Estimates from a network trained on simulations for real and hypothetical materials (not first-principles results)

The (1-11) surface of Hf7SiO16 (P1) was studied in ML-r²SCAN, where its surface formation energy equals 1.32 J/m².
Within ML-r2SCAN+rVV10, I41/amd Sn(100) on I4/mmm TiAl3(112), fit 2 (remark: this method failed a lab check) is found to have a work of interfacial separation of 1.78 J/m².
Within ML-r2SCAN with HSE06 band edges, Sb-site Sn in hafnium palladium aluminum antimonide (Hf2Pd2AlSb) (I-42d, no. 122) (remark: further charges may be stable) is found to have an acceptor ionization energy (-/0) of 0.02 eV.
Within ML-r2SCAN with HSE06 band edges, a Se vacancy in Cu2HgPSe4 (Pmn2_1, no. 31) (in the growth that favours it most) (remark: further charges may be stable) is found to have a ΔHf (EF = E_VBM + Eg/2) of 0.99 eV.
NaLaCu2F8 (I422) was studied in ML-r2SCAN+U, where its formation energy equals -2.95 eV/atom.
cubic PtP2(110) on a monoclinic Bi2In4S9(001) substrate was studied in ML-r2SCAN+rVV10 (remark: this method failed a lab check), where its work of interfacial separation equals 1.13 J/m².
Within ML-r²SCAN, zinc telluride (Zn5Te) (P2/m, no. 10) is found to have an estimated E_gap of 0.00 eV.
Mo3Ag on a-Al2O3 was studied in ML-r²SCAN (remark: a learned potential made the glass), where its work per unit area to separate the interface without relaxation equals 1.13 J/m².
Within ML-r2SCAN+rVV10 with HSE06 band edges, the VN(100)–1L-WS2 interface (remark: this method failed a lab check) is found to have a Schottky barrier to the conduction band of 0.30 eV.
Te on the Ca site in magnesium calcium telluride (MgCaTe2) (P-4m2, no. 115) was studied in ML-HSE (remark: further charges may be stable), where its (0/+) donor level above the valence band equals 0.87 eV.
an In0.8125Al0.1875As0.75P0.25/In0.625Al0.1875Ga0.1875As0.5Sb0.5 heterostructure (substrate: GaAs(110)) was studied in ML-HSE06 + spin-orbit coupling (remark: this method failed a lab check), where its ΔEv (first layer relative to the second layer) equals -0.71 eV.
S on O's site in Li6Ho(BO3)3 (P21/c) was studied in ML-r2SCAN with HSE06 band edges (remark: further charges may be stable; 4f levels left out), where its (0/+) donor level above the valence band equals 1.16 eV.